## Y4MnN5 (Pa-3), neutral N vacancy, N-rich
ML-DFT-r2SCAN results
energy of formation: 1.85 eV

## ZnMgCa$_2$As$_2$Se (R3m, #160), neutral vacancy on the selenium sublattice (V$_{Se}$), selenium-rich environment
ML-DFT-r2SCAN results
energy of formation: 5.24 eV

## Mo$_6$LaSb$_8$ (R$\bar{3}$, #148), neutral vacancy on the lanthanum sublattice (V$_{La}$), lanthanum-rich environment
ML-DFT-r2SCAN results
energy of formation: 3.64 eV

## burnt lime (P6$_3$/mmc, #194), neutral vacancy on the oxygen sublattice (V$_{O}$), oxygen-rich environment
ML-DFT-r2SCAN results
energy of formation: 6.98 eV